Neural-network predictions for possibly hypothetical materials (not simulated directly):

Crystal	Method	Remark	Work of adhesion Wad for rigid separation [J/m2]
crystalline Re₃CaN₄ gate on a-HfO₂	ML-r²SCAN	a learned potential made the glass	2.28
Tc₃Cu gate on a-HfO₂, with 2 interfacial O atoms per nm²	ML-r²SCAN	a learned potential made the glass	2.47
ReTi gate on a-SiO₂	ML-r²SCAN	a learned potential made the glass	2.78
largely disordered Tc₃Pb gate on a-Al₂O₃, with 2 interfacial O atoms per nm²	ML-r²SCAN	a learned potential made the glass	1.46